Dy₂Nb₈Cd₃Te₁₃Se₆ (Imm2, orthorhombic) / ML-r²SCAN+rVV10 / mh: 2.7 mₑ
GeC (Aem2, orthorhombic) / an ML model of a calculation of effective masses (r²SCAN on HSE06's structure, without spin-orbit coupling) / ⟨mh*⟩: 0.6 mₑ
GdRhTe (F-43m) / ML-r²SCAN+rVV10 / mh: 0.29 mₑ
BaMg₂(PO₄)₂ (I4₁/acd, tetragonal) / ML-r²SCAN+U / mh: 8 mₑ
C₇H₁₀OV₄Zr (P1̄, triclinic) / ML-r²SCAN+rVV10 / mh: 10 mₑ
KRbTl₅PbI₁₁ (Pm, monoclinic) / ML-r²SCAN+rVV10 / mh: 1.0 mₑ
Mg(ClO₄)₂ (P2₁/c, monoclinic) / ML-DFT-r2SCAN / mh: 8 mₑ
GdNpO₅ (C2/c, monoclinic) / ML-DFT-r2SCAN / mh: 2.2 mₑ
Cs₃RbN₄O₁₂ (Pnma, orthorhombic) / ML-DFT-r2SCAN / mh: 31 mₑ
Y2(SeO3)3 (P63/m) / ML-DFT-r2SCAN / mh: 8 mₑ
Be₂CoWO₆ (R3, rhombohedral) / ML-r²SCAN+U / mh: 7 mₑ
CuMgTiO4 (P-1) / ML-r²SCAN+U / mh: 6 mₑ
InCrAsO₆ (P4₂nm, tetragonal) / ML-r²SCAN+U / mh: 2.6 mₑ
Ca3AlAsP2 (Amm2) / ML-DFT-r2SCAN / mh: 0.6 mₑ
CaTeO₃ (Pbam, orthorhombic) / ML-DFT-r2SCAN / mh: 2.6 mₑ
(AsCl₄)(AsF₆) (P4/n, tetragonal) / ML-r²SCAN+rVV10 / mh: 9 mₑ
RbCeBe₂H₈ (R3̄m, rhombohedral) / ML-DFT-r2SCAN / mh: 25 mₑ
Ti₂V₈O₁₅ (C2/c, monoclinic) / ML-DFT-r2SCAN / mh: 8 mₑ
Ga₇HfCl₁₂ (Pmmn, orthorhombic) / ML-r²SCAN+rVV10 / mh: 2.0 mₑ
Mg₂P₂Se₆ (R3̄, rhombohedral) / ML-r²SCAN+rVV10 / mh: 1.2 mₑ
C₁₅H₁₇Cl₂NO (P2₁/c, monoclinic) / ML-r²SCAN+rVV10 / mh: 10 mₑ
NaGa₃F₁₀ (Pmma, orthorhombic) / ML-DFT-r2SCAN / mh: 9 mₑ
RaHfO₃ (Pnma, orthorhombic) / ML-DFT-r2SCAN / mh: 2.6 mₑ
BaGd₂Ta₂O₉ (I4/mmm, tetragonal) / an ML model of a calculation of effective masses (r²SCAN on HSE06's structure, without spin-orbit coupling) / ⟨mh*⟩: 2.7 mₑ
Ba₆Ti₅SeS₁₅ (C222₁, orthorhombic) / ML-DFT-r2SCAN / mh: 1.0 mₑ
Rb₃GdGe₂S₇ (P6₃/mmc, hexagonal) / ML-DFT-r2SCAN / mh: 1.6 mₑ
C₆H₈IN₃O₂ (P1̄, triclinic) / ML-r²SCAN+rVV10 / mh: 6 mₑ
Li₅Ca₂ScGe₇O₂₀ (P1̄, triclinic) / ML-DFT-r2SCAN / mh: 8 mₑ
Na₇In₃S₈ (P1̄, triclinic) / ML-r²SCAN+rVV10 / mh: 3.0 mₑ
KNaV₃N₃O₈ (P1, triclinic) / ML-DFT-r2SCAN / mh: 7 mₑ
CsYGeS₃ (P2₁/m, monoclinic) / ML-r²SCAN+rVV10 / mh: 1.1 mₑ
AgAlTe₂ (I4̄2d, tetragonal) / ML-DFT-r2SCAN / mh: 0.6 mₑ